Within ML-r²SCAN+rVV10 with HSE06 band edges, niobium substituting for tungsten in monoclinic ordered WSe0.5S1.5 (Pm) (remark: further charges may be stable) is found to have a trap level Et − Ev (0/−1) of 0.1 eV.

tetragonal Al1 O6 Te1 V1 (P42nm) was studied in ML-HSE06, where its optical dielectric constant equals 5.0.